Predictions of a model fitted to DFT for known or invented materials.

Crystal, Theory, Remark, n-type SBH [eV]
WSi₂/N-terminated diamond(001) Schottky junction, ML-r²SCAN with HSE06 band edges, this method failed a lab check, 3.20